# Approximate values from a learned model for possibly hypothetical materials (not calculations)

ML-DFT-r2SCAN predicts that Ga$_{2}$RuO$_{5}$ [#14] has a distance to the next valence band of its spin of 0.007 eV.

ML-r²SCAN+U gives LaCoO$_{3}$ [#62] a distance to the next valence band of its spin of 0.002 eV.

ML-r²SCAN+U gives CsBa2UO5 [Immm] a distance to the next valence band of its spin of 1.174 eV.

ML-r²SCAN+U predicts that Ag$_{6}$Mn$_{2}$V$_{4}$S$_{15}$ [#13] has a distance to the next valence band of its spin of 0.010 eV.